About these data: all values are estimated by a machine-learned model of the named method and are neither calculated nor measured. Some random noise has been added.

The predicted E_bind (neutral defects, positive if bound) for the B-B pair (B_Ge–B_Ge) in Ge, using surrogate HSE, is about -0.4 eV.
The surrogate HSE interstitial trapping energy for molybdenum at an interstitial site added to a vacancy with one S on neighbouring lattice sites in α-germanium (remark: all defects neutral) is 2.59 eV.
What does surrogate HSE give for the interstitial detachment energy (cost of moving the added interstitial far from the cluster, all species neutral) of α-germanium containing an extra carbon atom between lattice sites attached to a single B4V defect? 3.64 eV.
The entry for a single manganese interstitial attached to the PV cluster in silicon-I records the surrogate HSE incremental binding energy (separate cluster and interstitial minus the combined complex, all neutral) as 3.67 eV.
Based on surrogate HSE, the association energy (neutral defects, > 0 is attractive) for the complex formed by a Ru-on-Ge substitution and Au in an interstitial position in zinc-blende Si₀.₅Ge₀.₅ (an ordered alloy) is estimated at 1.5 eV.
The short answer is that the surrogate HSE trap binding energy (last interstitial only, all species neutral, positive if trapped) for interstitial manganese added to a vacancy decorated with two Mg on adjacent substitutional sites in Si-I is 2.2 eV.
The surrogate HSE data give the binding energy of the complex (neutral pair from neutral constituents, > 0 is attractive) for C in an interstitial position complexed with C in an interstitial position in diamond-cubic germanium as 3.0 eV.
The entry for the hafnium–manganese complex (HfGe–MnGe) in diamond-cubic Ge (#227) records the surrogate HSE complex binding energy (neutral pair from neutral constituents, positive if bound) as 1.2 eV.
According to surrogate HSE, the binding energy (positive if they attract) (between neutral defects) for the (Pd_i–Y_Ge) defect complex in diamond-cubic Ge (Fd-3m, no. 227) equals 2.5 eV.
